Estimates, from a fitted model

Columns: ML-estimated bandgap [eV]; ML-estimated total thermal conductivity [W/m·K]; ML-estimated volume per atom [Å³ per atom]; ML-estimated relative permittivity
calcium hafnium nitride (Ca5HfN5) 2.17 3.09 16.58 15.7
RbLu(TeO3)2 3.71 1.26 17.90 10.5
neodymium cadmium sulfide (Nd2CdS4) 2.36 1.90 25.4 14.4
KGeGa 0.82 5.4 27.6 15.1
mercury cobalt bromide (Hg3.99Co0.01Br) 1.40 4.10 26.8 20.3
Ba3In10GeSe19 2.05 0.52 28.7 15.0
cesium lithium sulfide (CsLiS) 3.73 1.17 26.5 8.7
KY(MoO3)2 0.88 5.9 12.40 16.4
magnesium yttrium gallium sulfide (Mg2YGaS5) 3.26 1.80 20.8 12.4
copper gallium indium sulfide (CuGa0.9In0.1S2) 2.33 4.36 19.04 9.2
K2PdBr3.27Cl0.73 1.70 1.00 32.9 5.4
titanium gallium nickel oxide (Ti3Ga4Ni2O14) 2.85 2.94 10.33 18.3
MgSbSeRb2 1.43 0.83 36.2 9.1
C0.9Al0.1 1.70 86 8.80 7.7
tin oxide (SnO3) 3.32 10.4 12.35 10.2
Cs3Bi0.4Sb1.6Cl9 2.84 0.328 33.2 11.7
NaAlS2O6 6.71 2.94 12.21 6.8
K3SeO4F 5.41 1.06 17.44 6.6
H4C10S4N3.9O0.1 2.15 3.57 13.08 4.76
gallium cobalt osmium sulfide (GaCo3OsS5) 0.74 4.06 15.79 13.9
RhV(PbO3)2 1.66 1.41 13.99 30.4
TbBS0.75O2.25 3.90 3.70 15.12 10.8
Gd3Ti5N9O (Pbcm) 1.61 3.98 11.61 49.6
LiGaSe6Si2 2.88 1.28 24.2 9.1